Properties predicted by machine learning for known or invented materials (not simulated directly)

Cu2CdSiTe4(001) [I-42m]/Ba2HfS4(001) [I4/mmm] stack by ML-r2SCAN+rVV10 with HSE06 band edges -> barrier height for holes going from Cu2CdSiTe4 to Ba2HfS4 1.2 eV